Machine-learning estimates for real and hypothetical materials (not calculations):

| compound | space group | method | remark | predicted onset above band gap [eV] |
|---|---|---|---|---|
| YGa3O6 | Pca21 | ML-r2SCAN shifted to the HSE06 gap | - | 0.14 |
| AlBiCaO4 | Cmcm | ML-r2SCAN shifted to the HSE06 gap + spin-orbit coupling | - | 0.34 |
| Bi3AgBaSeS5 | Cmcm | ML-r2SCAN+rVV10 shifted to the HSE06 gap | - | 0.36 |
| Al7FeAg16B8O32 | I-4 | ML-r2SCAN shifted to the HSE06 gap | - | 0.63 |
| Ru2NiNa3Se6 | P-1 | ML-r2SCAN shifted to the HSE06 gap | - | 0.09 |
| Ti3O13P3 | P21/m | ML-r2SCAN+U shifted to the HSE06 gap | - | 0.09 |
| HfTl2I4Br2 | C2/m | ML-r2SCAN+rVV10 shifted to the HSE06 gap | - | 0.32 |
| ScInSb2 | I-42d | ML-r2SCAN+rVV10 shifted to the HSE06 gap | - | 0.34 |
| AlGaZn3O6 | R3m | ML-r2SCAN shifted to the HSE06 gap | - | 0.07 |
| TiNi2F8 | C2/m | ML-r2SCAN+U shifted to the HSE06 gap | - | 0.08 |
| Ag3Pa3Na4Rb2S12 | P2/m | ML-r2SCAN shifted to the HSE06 gap | - | 0.32 |
| C8H6BrN | P-1 | ML-r2SCAN+rVV10 shifted to the HSE06 gap | - | 0.08 |
| AgTa6Fr6Se2Cl19 | Cmc21 | ML-r2SCAN+rVV10 shifted to the HSE06 gap | - | 0.08 |
| MgCdHF6 | P-1 | ML-r2SCAN shifted to the HSE06 gap | - | 0.04 |
| GaNaAs2O7 | C2 | ML-r2SCAN shifted to the HSE06 gap | - | 0.31 |
| CeRbSiO4 | P21/m | ML-r2SCAN shifted to the HSE06 gap | - | 0.39 |
| C15H15Cl2N3O4 | P-1 | ML-r2SCAN+rVV10 shifted to the HSE06 gap | - | 0.06 |
| Mg2Ba2O2SeS | P4mm | ML-r2SCAN shifted to the HSE06 gap | - | 0.42 |
| TlSbSeS | R3m | ML-r2SCAN+rVV10 shifted to the HSE06 gap | - | 0.61 |
| ZrAg2Rb2Te4 | R3m | ML-r2SCAN+rVV10 shifted to the HSE06 gap | - | 0.56 |
| U2ScNa3N6 | P21 | ML-r2SCAN shifted to the HSE06 gap | - | 0.24 |
| Cs2Gd2VB2WO12 | P-1 | ML-r2SCAN shifted to the HSE06 gap | - | 0.65 |
| KReO3S | P21/c | ML-r2SCAN shifted to the HSE06 gap | - | 0.02 |
| BiLa2TlO8 | P2/m | ML-r2SCAN shifted to the HSE06 gap | - | 0.46 |
| Pb3Br2O6Cl4 | C2/c | ML-r2SCAN shifted to the HSE06 gap + spin-orbit coupling | - | 0.10 |
| TaCoYNaO6 | I-42m | ML-r2SCAN+U shifted to the HSE06 gap | - | 0.22 |
| CoFe3SmAc3S14 | R-3 | ML-r2SCAN+U shifted to the HSE06 gap | 4f levels left out | 0.15 |
| Cs2LiZn2H7 | P-421m | ML-r2SCAN shifted to the HSE06 gap | - | 0.36 |
| Zn3H10Cl2F2Pd | Pbcm | ML-r2SCAN+rVV10 shifted to the HSE06 gap | - | 0.46 |
| BiLa2K3Se6 | P3m1 | ML-r2SCAN+rVV10 shifted to the HSE06 gap | - | 0.18 |
| BaSiAg8TeMo3S15 | P1 | ML-r2SCAN shifted to the HSE06 gap | - | 0.17 |
| PdSr3TeO6 | C2/c | ML-r2SCAN shifted to the HSE06 gap | - | 0.22 |